Estimates for ideal, clean interfaces

| crystal | method | remark | result |
|---|---|---|---|
| Pmmn Cu3Al(100) on R-3c Ni3C(10-14) | ML-r2SCAN+rVV10 | - | interface separation energy 3.64 J/m^2 |
| Fm-3m TiN(100) on P-3m1 SrZn2P2(0001) | ML-r2SCAN+rVV10 | this method failed a lab check: work of separation | interface separation energy 0.9 J/m^2 |
| I4/mmm Ca4Sb2O(001) on P-4m2 CdZnTe2(100) [zincblende (110)] | ML-r2SCAN+rVV10 | - | interface separation energy 0.4 J/m^2 |
| P4mm PbTiO3(100) on P-3m1 SrMg2Sb2(0001) | ML-r2SCAN+rVV10 | - | interface separation energy 1.36 J/m^2 |
| interface between iron (110) and Li-terminated γ-LiAlO2-structured lithium aluminate (101) | ML-r2SCAN+rVV10 | this method failed a lab check: a work of adhesion's change between two substrates | work of interfacial separation per unit area 1 J/m^2 |
| film of Pt3Si (11-1) (C2/m) on MnIr (112) (P4/mmm) | ML-r2SCAN+rVV10 | - | interface separation energy 3.94 J/m^2 |
| film of Ni3Ge (100) (Pm-3m) on indium nitride (10-10) (P6_3mc) | ML-r2SCAN+rVV10 | this method failed a lab check: work of separation | interface separation energy 3.03 J/m^2 |
| film of iron platinum (100) (P4/mmm) on zinc oxide (11-20) (P6_3mc) | ML-r2SCAN+rVV10 | this method failed a lab check: work of separation | interface separation energy 1.63 J/m^2 |
| film of Ru7B3 (0001) (P6_3mc) on Nb3Au (111) (Pm-3n) | ML-r2SCAN+rVV10 | - | interface separation energy 5.93 J/m^2 |
| film of ruthenium diphosphide (101) (Pnnm) on Sr3As4 (110) (Fdd2) | ML-r2SCAN+rVV10 | - | interface separation energy 1.37 J/m^2 |
| film of Sc5Ge3 (10-10) (P6_3/mcm) on tantalum (110) (Im-3m) | ML-r2SCAN+rVV10 | - | interface separation energy 3.89 J/m^2 |
| film of HgIn (01-12) (R-3m) on Bi2GeTe4 (0001) (R-3m) | ML-r2SCAN+rVV10 | this method failed a lab check: work of separation | interface separation energy 0.48 J/m^2 |